Machine-learning estimates, not calculations

Sn in interstitial configuration in charge state 0 in WSe2 (P63/mmc) (bulk 2H) was studied in estimated HSE06, where its long-range migration barrier equals 1.34 eV.

Within ML-predicted r2SCAN, the -2 state of Co(Si) diffusing via V(Si) in Si (Fd-3m) (diamond-cubic) is found to have a migration barrier of 1.33 eV.

Within estimated r2SCAN, vacancy-mediated N_Si (V_Si partner) with charge -2 in SiC (3C) is found to have a rate-limiting migration barrier of 5.35 eV.

Interstitially diffusing Ru carrying total charge +1 in HfO2 (polar orthorhombic) was studied in ML-r2SCAN, where its migration enthalpy equals 2.56 eV.